CoAl(110) on Zr-ended CaZrO3(010) (orthorhombic perovskite structure) | ML-r2SCAN+rVV10 (remark: this method failed a lab check) | interfacial work of separation 1.46 J/m^2